Machine-learning estimates, not calculations

Q: What does surrogate r2SCAN+rVV10 give for Re(0001) covered by Cs(100)?
A: The work of separation is 0.9 J/m².

Task: estimate the surrogate r2SCAN+rVV10 result for ScAlO3(100) covered by IrF3(10-14).
Answer: work of separation 3 J/m²

Task: estimate the surrogate r2SCAN+rVV10 result for P63/mmc Tm(0001) on Cmcm SrSn(010).
Answer: work of separation 1.3 J/m²

Q: What does surrogate r2SCAN+rVV10 give for Cr(110) on O-ended PtCoO2(0001) (delafossite structure) (remark: this method has passed no lab check, and failed one on pairs that react)?
A: The work of separation is 4.6 J/m².

Q: What does surrogate r2SCAN+rVV10 give for Yb(100) covered by Ra(110)?
A: The work of separation is 0.9 J/m².

Q: What does surrogate r2SCAN+rVV10 give for C2/m Nb2Se(001) on P63/mmc SrIn2P2(0001) (remark: this method failed a lab check: work of separation)?
A: The work of separation is 1.1 J/m².

Q: What does surrogate r2SCAN+rVV10 give for Zn(0001) covered by CoGa(110)?
A: The work of separation is 2.1 J/m².

Q: What does surrogate r2SCAN+rVV10 give for SnF3(100) covered by TaN(10-10) (P-6m2) (remark: this method failed a lab check: work of separation)?
A: The work of separation is 0.8 J/m².